Machine-learning estimates, not calculations

Crystal & Case & Method & E$_{b}$ (neutral defects, > 0 is attractive) [eV] \\
\hline
ferroelectric orthorhombic hafnium oxide & defect pair of Be on the Hf site and the O self-interstitial & ML-predicted HSE06 & 1.97 \\